Estimated by a model fitted to DFT

Formula & Symmetry & System & Theory & Remark & Result \\
\hline
molybdenite (molybdenum disulfide) & P6_3/mmc, No. 194 & Re–Na defect pair (Re_Mo–Na_Mo) & estimated HSE06 & shallow levels aren't counted & (-/2-) thermodynamic transition level above the valence band edge 0.66 eV \\
α-alumina & - & vacancy–As defect pair (V_O–As_O) & ML-HSE06 & shallow levels aren't counted & (5+/4+) thermodynamic transition level above the valence band edge 0.64 eV \\